Task: estimate the ML-r2SCAN+rVV10 result for a Ni(001) coating on SiC(10−10) (4H structure) (remark: this method failed a lab check).
Answer: contact angle (CA) 72 °

Task: estimate the ML-r²SCAN result for triclinic C₅H₄CdN₁₀ in No. 2.
Answer: vibrational free energy at 1000 K -33 meV/atom

Task: estimate the ML-r²SCAN result for Ca7YbGa4Co3Ni21B4 in R-3m.
Answer: absorptive part of the interband relative permittivity at 3 eV 9

Q: What does ML-r²SCAN give for tetragonal zirconium scandium tin hydride (Zr₁₂Sc₂SnH) in No. 139?
A: The Debye temperature TD is 302 K.

Q: What does ML-r2SCAN+U give for trigonal HgMnTeO₆ in No. 149?
A: The amorphous limit of the lattice thermal conductivity is 1.1 W m⁻¹ K⁻¹.

Q: What does ML-PBEsol+U give for triclinic copper ruthenium fluoride (CuRuF₆) in No. 2?
A: The reflectivity below the band gap is 0.10.

Q: What does ML-r2SCAN+rVV10 give for monoclinic C₁₂H₈Cl₂N₂O₂Os in No. 7?
A: The average speed of sound is 1.6 km s⁻¹.

Q: What does ML-r2SCAN+U and HSE06 give for orthorhombic calcium copper tin oxide (CaCuSnO₄) in No. 74?
A: The refractive index is 1.9.